SnCoBa in P4/nmm; ML-r2SCAN+rVV10; average interband ε₂ between 800 and 2500 nm 19.2
CuPdBa in C2/m; ML-r²SCAN; average interband ε₂ between 800 and 2500 nm 21.0
BaAs₄Zn₂ in Cmmm; ML-r²SCAN; average interband ε₂ between 800 and 2500 nm 11.0
Rh₄Y₃Ge₇ in C2/m; ML-r²SCAN; average interband ε₂ between 800 and 2500 nm 34.5